Estimates, from a fitted model

Columns: ML-estimated energy of formation [eV per atom]; ML-estimated average volume per atom [Å³]
TeS0.43O0.57 is -0.48, 23
hexagonal Ta5B4 [P6_3/mcm] is -0.76, 12.0
Be2Lu6O11 is -3.66, 12.2
GaZnNa2F7 is -2.90, 12.4
Zr4Cs5F21 is -3.76, 18.5
B3.8842As0.3378C is -0.20, 8.4
orthorhombic CdSbSe2Cl [Pnma] is -0.63, 26
K2CeBr6 is -2.02, 35